crystal  space group  theory  reflectance (450 nm) [%]
PdLa3C4  C2/m  ML-r²SCAN  32.0
RhPt5Mg9O3  Pm  ML-r²SCAN  50.7
Pd3IrLa2Si4  P-4m2  ML-r²SCAN  42.7
SRh2Pt2  Immm  ML-r²SCAN  64.4
CuSc4S2  P63/mmc  ML-r²SCAN  34.0
Mg3La6I5  C2/m  ML-r²SCAN+rVV10  34.1
SnPdS2  Pmn21  ML-r²SCAN  42.1
quaternary Heusler RuCoVSi  -  ML-r²SCAN  58.1
Ca4Ir2Mn3  C2/m  ML-r²SCAN  43.6
TlCu4La2Ge3  P-4m2  ML-r²SCAN  48.6
Lu3GeSi4  Imma  ML-r²SCAN  52.4
SnGaMg  I4mm  ML-r²SCAN  87.5
IrVTaI  P4/nmm  ML-r²SCAN  43.8
Co2TeMn  P-6m2  ML-r²SCAN  50.5
IrScMnSi  F-43m  ML-r²SCAN  44.6
Al2Ag3Sr  I-42m  ML-r²SCAN  57.8